Predictions of a model fitted to DFT:

Task: estimate the ML-r2SCAN+rVV10 result for melt-quenched amorphous barium-antimony-selenium (6 at.% Ba, 12 at.% Sb and 82 at.% Se) (remark: a learned potential made the glass).
Answer: density 4.69 g/cm³

Task: estimate the ML-r2SCAN with HSE06's shift result for amorphous Hf62Zr18Bi11Sb9 oxide (remark: a learned potential made the glass; this method failed a lab check).
Answer: predicted Tauc gap 4.42 eV

Task: estimate the ML-r2SCAN+rVV10 result for melt-quenched amorphous germanium-silicon-tellurium-selenium (38 at.% Ge, 9 at.% Si, 34 at.% Te and 19 at.% Se) (remark: a learned potential made the glass).
Answer: Young's modulus 26.1 GPa

Q: What does ML-r2SCAN meta-GGA give for tetragonal Rh-Ga-Al compound RhGaAl (I41/amd, no. 141)?
A: The plasma frequency is 5.43 eV.

Task: estimate the ML-HSE06 hybrid DFT result for TiGeO2F4 (Cmme).
Answer: predicted band gap 4.69 eV

Q: What does ML-r2SCAN with HSE06 band edges give for a HfZn2/indium phosphide (100) Schottky contact (remark: this method failed a lab check)?
A: The electron barrier is 0.29 eV.

Q: What does ML-r2SCAN meta-GGA give for hexagonal zirconium copper antimonide ZrCu9Sb2 (P-6m2, no. 187)?
A: The formation energy is -0.02 eV/atom.

Q: What does ML-r2SCAN meta-GGA give for monoclinic Zn3SbIr6Rh2 (P2/m, no. 10)?
A: The resistivity at 300 K is 13.1 μΩ cm.

Q: What does ML-HSE06 hybrid DFT give for a neutral missing O atom in rhombohedral BaCa2(PO4)2 (R-3, no. 148) (O-rich regime)?
A: The formation energy is 4.91 eV.

Q: What does ML-r2SCAN meta-GGA give for melt-quenched amorphous zirconium-aluminum-silicon (47 at.% Zr, 12 at.% Al and 41 at.% Si) (remark: a learned potential made the glass)?
A: The density is 5.24 g/cm³.

Task: estimate the ML-r2SCAN+D3 result for melt-quenched amorphous gallium-arsenic-selenium (10 at.% Ga, 24 at.% As and 66 at.% Se) (remark: a learned potential made the glass).
Answer: predicted gap without tail states 1.53 eV

Q: What does ML-r2SCAN+rVV10 with HSE06 band edges give for 1L h-BN/vanadium disulfide (remark: this method failed a lab check)?
A: The electron barrier is 3.99 eV.

Task: estimate the ML-r2SCANh result for Y3CuO5 (P-1).
Answer: predicted band gap 3.41 eV

Q: What does ML-r2SCAN meta-GGA give for triclinic Sr-Au-Zn compound SrAu5Zn (P-1, no. 2)?
A: The formation energy is -0.41 eV/atom.

Q: What does ML-r2SCAN meta-GGA give for Pd6Ag3Si (P21/m)?
A: The bulk modulus is 150 GPa.

Q: What does ML-r2SCAN meta-GGA give for a largely disordered Ru3Re gate electrode on hafnium silicate, with 7 interfacial O atoms per nm² (remark: a learned potential made the glass; this method failed a lab check)?
A: The effective work function is 5.67 eV.